Task: estimate the ML-DD-RSH-CAM result for a S-site vacancy in ordered Mg0.5Zn0.5Te0.5S0.5 in R3m (remark: further charges may be stable).
Answer: (0/-) charge transition level above the VBM 2.49 eV

Q: What does ML-r2SCAN give for La4PtC2 in Cmcm?
A: The formation energy per atom is -0.43 eV atom⁻¹.

Task: estimate the ML model of a dielectric-dependent hybrid + spin-orbit coupling result for KTa0.25Nb0.75O3/PbHf0.5Ti0.5O3, coherently strained to (001)-oriented LaScO3 (remark: this method failed a lab check).
Answer: band offset CBM(PbHf0.5Ti0.5O3) − CBM(KTa0.25Nb0.75O3) 1.01 eV

Q: What does ML-r2SCAN give for Na9SeS2F3 in Ima2?
A: The hole eff. mass is 2.52 mₑ.